| compound | symmetry | functional | remark | result |
|---|---|---|---|---|
| LiAg2VO4(111) slab | C2/m, no. 12 | ML-r2SCAN+rVV10 | - | E_vac − E_VBM 5.78 eV |
| AuRh2SnSb2 | P63/mmc, no. 194 | ML-r²SCAN | - | E_form -0.35 eV per atom |
| bilayer MnI2 | - | ML-r2SCAN+rVV10 | this method failed a lab check | work of separation W_sep 0.198 J m⁻² |
| La5Se5S | C2/m, no. 12 | ML-r2SCAN+rVV10 | - | E_form -2.32 eV per atom |